Estimated by a model fitted to DFT

With surrogate r2SCAN+rVV10, we obtain for orthorhombic ZrGe$_{2}$(001)/CrB-type TaB(111) a work of separation of 3.32 J/m².

Calculations on P-3m1 Pr2O2Se(0001) on R-3m NaErS2(0001) with surrogate r2SCAN+rVV10 yield a work of separation of 0.55 J/m².

With surrogate r2SCAN+rVV10, we obtain for P4/nmm BiOI(001) on F-43m ZnS(110) a work of separation of 0.18 J/m².

Calculations on tetragonal Pd$_{4}$S(100)/fcc Au(111) with surrogate r2SCAN+rVV10 yield a work of separation of 2.89 J/m².

With surrogate r2SCAN+rVV10, we obtain for P21212 Pd7Se4(010) on P42/n Nb3Si(100) a work of separation of 4.05 J/m².

With surrogate r2SCAN+rVV10, we obtain for R-3m SrNiF6(11-20) on P212121 BeO2H2(001) a work of separation of 0.71 J/m².

Calculations on fcc Pd(110)/cubic Ca(100) with surrogate r2SCAN+rVV10 yield a work of separation of 3.74 J/m².

With surrogate r2SCAN+rVV10, we obtain for Fm-3m Ir(100) on P21/c LaTaO4(001) (remark: this method failed a lab check: work of separation) a work of separation of 1.07 J/m².

Calculations on P4/mbm Ta3B2(110) on P63/mcm Ti5Si3(10-10) with surrogate r2SCAN+rVV10 yield a work of separation of 4.61 J/m².

With surrogate r2SCAN+rVV10, we obtain for orthorhombic W$_{2}$C(010)/tetragonal Ti$_{2}$N(111) a work of separation of 4.91 J/m².

With surrogate r2SCAN+rVV10, we obtain for Re(0001) in contact with KMgF$_{3}$(110) (remark: this method failed a lab check: a work of adhesion's change between two substrates) a work of separation of 0.58 J/m².

Calculations on P63/mmc RhTe(10-10) on P-6m2 TaN(10-11) with surrogate r2SCAN+rVV10 yield a work of separation of 2.87 J/m².

With surrogate r2SCAN+rVV10, we obtain for orthorhombic Cu$_{2}$SnTe$_{3}$(010)/pyrite-type PdAs$_{2}$(110) a work of separation of 1.06 J/m².

Calculations on Pnma Co2Si(001) on I4/mcm Nb5Si3(110) with surrogate r2SCAN+rVV10 yield a work of separation of 4.47 J/m².

With surrogate r2SCAN+rVV10, we obtain for tetragonal SrGa$_{4}$(103)/orthorhombic CaBr$_{2}$(010) (remark: this method failed a lab check: work of separation) a work of separation of 0.39 J/m².

With surrogate r2SCAN+rVV10, we obtain for tetragonal MoSi$_{2}$(001)/cubic La(111) a work of separation of 3.37 J/m².

With surrogate r2SCAN+rVV10, we obtain for P-3m1 Ta2C(0001) on Cmcm DyCl3(001) (remark: this method failed a lab check: work of separation) a work of separation of 1.12 J/m².

With surrogate r2SCAN+rVV10, we obtain for orthorhombic Ni$_{2}$Ge(100)/cubic LuRh$_{2}$(110) a work of separation of 3.46 J/m².

With surrogate r2SCAN+rVV10, we obtain for cubic GaAs(100)/orthorhombic Bi$_{2}$TeO$_{5}$(100) a work of separation of 0.68 J/m².

With surrogate r2SCAN+rVV10, we obtain for Ag2BaSnSe4(010) (I222) with a Sb(0001) (R-3m) overlayer (remark: this method failed a lab check: work of separation) a work of separation of 0.33 J/m².

With surrogate r2SCAN+rVV10, we obtain for rhombohedral Ti$_{5}$Al$_{2}$C$_{3}$(0001)/hexagonal AlN(11$\bar{2}$0) (remark: this method failed a lab check: work of separation) a work of separation of 2.95 J/m².

With surrogate r2SCAN+rVV10, we obtain for cubic KCl(100)/monoclinic Ga$_{2}$S$_{3}$(010) a work of separation of 0.23 J/m².

Calculations on tetragonal HfH$_{2}$(101)/hexagonal Ti$_{2}$AlC(0001) with surrogate r2SCAN+rVV10 yield a work of separation of 3.34 J/m².

Calculations on trigonal SrMg$_{2}$Sb$_{2}$(0001)/trigonal CaO$_{2}$H$_{2}$(0001) with surrogate r2SCAN+rVV10 yield a work of separation of 0.58 J/m².